Rough figures, taken from calculations and perturbed at random

We ran approximate hybrid DFT (HSE06) on a La_Hf-H_i pair in monoclinic HfZrO4 (Pc) (alloy in an ordered configuration) and found that its charge-state transition level (0/-2) under the CBM is 1.53 eV.